formula & functional & valence offset (film less substrate) [eV] \\
\hline
R-3m CsICl$_2$(01-12) on Pna2$_1$ MgGeN$_2$(010) & ML-r²SCAN+rVV10 with HSE06 band edges & -0.03 \\
P-3m1 BaMg2Sb2(0001) on Fd-3m CoCr2O4(100) & ML-r²SCAN+rVV10 with HSE06 band edges & 1.76 \\
Pa-3 RuSe$_2$(100) on F-43m AlAs(110) & ML-r²SCAN+rVV10 with HSE06 band edges & -0.40 \\
Fm-3m Na$_2$S(111) on P2$_1$/m ZrS$_3$(001) & ML-r²SCAN+rVV10 with HSE06 band edges & 1.15 \\
Pnnm FeSe$_2$(010) on I4$_1$/amd ZrSiO$_4$(100) & ML-r²SCAN+rVV10 with HSE06 band edges & 3.63 \\
F-43m ZnS(111)A on Fdd2 PtF$_4$(110), coincidence cell 3 & ML-r²SCAN+rVV10 with HSE06 band edges & 0.90 \\
Pnma CaZrO$_3$(010) on P4/nmm BaHfN$_2$(001) & ML-r²SCAN+rVV10 with HSE06 band edges & -1.74 \\
P4$_2$/nmc HfO$_2$(100) on Pm-3m Ca$_3$SnO(100) & ML-r²SCAN+rVV10 with HSE06 band edges & -5.47 \\
Fm-3m CdF$_2$(111) on I-42d CuInSe$_2$(101) & ML-r²SCAN+rVV10 with HSE06 band edges & -4.13 \\
P63/mmc InGaO3(0001) on F-43m InP(110) & ML-r²SCAN+rVV10 with HSE06 band edges & -2.55 \\
P2$_1$/c As$_2$Se$_3$(010) on Pm-3m ScF$_3$(110), coincidence cell 3 & ML-r²SCAN+rVV10 with HSE06 band edges & 5.81 \\
Fm-3m KCl(100) on P-3m1 SrMg2N2(10-11) & ML-r²SCAN+rVV10 with HSE06 band edges & -4.23 \\
P-3m1 SnS$_2$(0001) on Fd-3m MgAl$_2$O$_4$(111) & ML-r²SCAN+rVV10 with HSE06 band edges & -0.75 \\
Fm-3m SrS(100) on I4mm Pb$_2$ZrTiO$_6$(100) [perovskite (110)] & ML-r²SCAN+rVV10 with HSE06 band edges & 0.50 \\
P4$_2$/nmc ZrO$_2$(101) on I4$_1$22 CdAs$_2$(110) & ML-r²SCAN+rVV10 with HSE06 band edges & -3.64 \\
F-43m BeTe(110) on P6$_3$/mmc WSe$_2$(0001) & ML-r²SCAN+rVV10 with HSE06 band edges & -0.45 \\
Cc Ga2Se3(010) on P63/mmc MoSe2(0001) & ML-r²SCAN+rVV10 with HSE06 band edges & -0.32 \\
I4/mmm Sr$_2$ZnN$_2$(001) on Cc Cu$_2$SnS$_3$(010) & ML-r²SCAN+rVV10 with HSE06 band edges & 0.05 \\
Fm-3m PbTe(100) on I4$_1$/a CaWO$_4$(001) & ML-r²SCAN+rVV10 with HSE06 band edges & 3.90 \\
Fm-3m ZrTe$_2$(110) on F-43m BAs(111)A, coincidence cell 3 & ML-r²SCAN+rVV10 with HSE06 band edges & 0.38 \\
Fm-3m SrS(100) on Pnma PbCl$_2$(100) & ML-r²SCAN+rVV10 with HSE06 band edges & 1.69 \\
I-42m Zr3GeO8(101) on I-4 ZnAl2Se4(100) & ML-r²SCAN+rVV10 with HSE06 band edges & -0.14 \\
I4/mmm Cs$_2$HgO$_2$(110) on F-43m BN(110) & ML-r²SCAN+rVV10 with HSE06 band edges & 1.25 \\
R-3m SrCN2(01-12) on P63mc CdSe(10-10) & ML-r²SCAN+rVV10 with HSE06 band edges & -0.42 \\